AlYO3 (space group Pnma), Al migration by the vacancy mechanism, charge: 3, path: the easiest by ML-HSE06 on a learned potential's paths => E_mig 2.99 eV